ML-r²SCAN+rVV10 gives Ta16.4Al13.1Hf3.3O67.2 glass (remark: a learned potential made the glass) a Young's modulus of 112 GPa.

ML-r²SCAN+rVV10 predicts that arsenic-tellurium-sulfur glass (16 at.% As, 47 at.% Te and 37 at.% S) (remark: a learned potential made the glass) has a Young's modulus of 17 GPa.

ML-r²SCAN+rVV10 predicts that amorphous H56Ga25C14N5 at 2.086 g/cm³ (remark: a learned potential made the glass) has a Young's modulus of 107 GPa.

ML-r²SCAN+rVV10 gives Sr30Ca20O50 glass (remark: a learned potential made the glass) a Young's modulus of 55 GPa.

ML-r²SCAN+rVV10 gives arsenic-phosphorus-tellurium-selenium glass (12 at.% As, 18 at.% P, 17 at.% Te and 53 at.% Se) (remark: a learned potential made the glass) a Young's modulus of 16 GPa.

ML-r²SCAN+rVV10 predicts that arsenic-selenium-sulfur glass (50 at.% As, 26 at.% Se and 24 at.% S) (remark: a learned potential made the glass) has a Young's modulus of 16 GPa.

ML-r²SCAN+rVV10 gives amorphous Si67C33 at 2.569 g/cm³ (remark: a learned potential made the glass) a Young's modulus of 182 GPa.

ML-r²SCAN+rVV10 predicts that Nb21.9Ca8La4.4B2.2O45.8N17.8 glass (remark: a learned potential made the glass) has a Young's modulus of 93 GPa.

ML-r²SCAN+rVV10 predicts that La29.1Zn13.7O57.3 glass (remark: a learned potential made the glass) has a Young's modulus of 78 GPa.

ML-r²SCAN gives non-crystalline gallium-nickel (62 at.% Ga and 38 at.% Ni) (remark: a learned potential made the glass; the modulus is about 15% above a fully relaxed glass's) a Young's modulus of 96 GPa.

ML-r²SCAN+rVV10 gives silicon-arsenic-tellurium glass (46 at.% Si, 11 at.% As and 43 at.% Te) (remark: a learned potential made the glass) a Young's modulus of 28 GPa.

ML-r²SCAN+rVV10 predicts that amorphous B48Si26Al26 oxide (remark: a learned potential made the glass) has a Young's modulus of 51 GPa.

ML-r²SCAN gives amorphous Fe62B20Al18 (remark: a learned potential made the glass; the modulus is about 15% above a fully relaxed glass's) a Young's modulus of 167 GPa.

ML-r²SCAN+rVV10 predicts that amorphous Hf55Si29Fe9Ti7 oxide (remark: a learned potential made the glass) has a Young's modulus of 109 GPa.

ML-r²SCAN+rVV10 gives amorphous B52As48 oxynitride with 39% N (remark: a learned potential made the glass) a Young's modulus of 65 GPa.

ML-r²SCAN+rVV10 gives amorphous B46Si32Sr22 oxide (remark: a learned potential made the glass) a Young's modulus of 50 GPa.